Machine-learning estimates, not calculations

Q: What does ML-r²SCAN+rVV10 give for V(110)/BaF₂(110) (remark: this method failed a lab check: a work of adhesion's change between two substrates)?
A: The reversible work per unit area to separate the interface into two free surfaces is 0.7 J m⁻².

Task: estimate the ML-r²SCAN+rVV10 result for F-43m InP(111)A on P63/mmc MoS2(0001).
Answer: work per unit area to separate the interface into two free surfaces 0.3 J m⁻²

Q: What does ML-r²SCAN+rVV10 give for a film of Cu(100) on BaAg₅(11-21)?
A: The work per unit area to separate the interface into two free surfaces is 2.2 J m⁻².

Task: estimate the ML-r²SCAN+rVV10 result for a film of Ti(10-10) on YP(100).
Answer: work per unit area to separate the interface into two free surfaces 2.5 J m⁻²

Task: estimate the ML-r²SCAN+rVV10 result for Pm-3m Fe4N(111) on Pm-3m SrTiO3(100) (remark: this method failed a lab check: work of separation).
Answer: work per unit area to separate the interface into two free surfaces 2 J m⁻²

Q: What does ML-r²SCAN+rVV10 give for a film of RuAs₂(010) on rhombohedral Ga₂O₃(01-12)?
A: The work per unit area to separate the interface into two free surfaces is 1 J m⁻².

Q: What does ML-r²SCAN+rVV10 give for a film of CoGa(110) on Ni₃Sn₄(20-1)?
A: The work per unit area to separate the interface into two free surfaces is 2.4 J m⁻².

Task: estimate the ML-r²SCAN+rVV10 result for a film of Cu₃Al(100) on Fe₂B(101).
Answer: work per unit area to separate the interface into two free surfaces 3.2 J m⁻²

Q: What does ML-r²SCAN+rVV10 give for Fm-3m TbN(100) on I4/mmm Na2HgO2(110)?
A: The work per unit area to separate the interface into two free surfaces is 1.2 J m⁻².

Task: estimate the ML-r²SCAN+rVV10 result for a film of Pb(100) on ScGe(001).
Answer: work per unit area to separate the interface into two free surfaces 1.1 J m⁻²

Q: What does ML-r²SCAN+rVV10 give for a film of WB₂(10-12) on hexagonal MoTe₂(0001) (remark: this method failed a lab check: work of separation)?
A: The work per unit area to separate the interface into two free surfaces is 0.9 J m⁻².

Task: estimate the ML-r²SCAN+rVV10 result for Fm-3m La(100) on Cmcm YSi(001).
Answer: work per unit area to separate the interface into two free surfaces 1.9 J m⁻²

Task: estimate the ML-r²SCAN+rVV10 result for P4/nmm ThOTe(001) on Cc Cu2GeS3(010).
Answer: work per unit area to separate the interface into two free surfaces 0.2 J m⁻²

Task: estimate the ML-r²SCAN+rVV10 result for K(110)/VSi-terminated V₃Si(001) (remark: this method has passed no lab check, and failed one on pairs that react).
Answer: reversible work per unit area to separate the interface into two free surfaces 1.1 J m⁻²

Q: What does ML-r²SCAN+rVV10 give for Pm-3m ZrRh3(110) on P21/c LaTaO4(100) (remark: this method failed a lab check: work of separation)?
A: The work per unit area to separate the interface into two free surfaces is 2 J m⁻².

Task: estimate the ML-r²SCAN+rVV10 result for a film of AuSn(10-10) on Cu₂ZnSnS₄(100) (remark: this method failed a lab check: work of separation).
Answer: work per unit area to separate the interface into two free surfaces 1 J m⁻²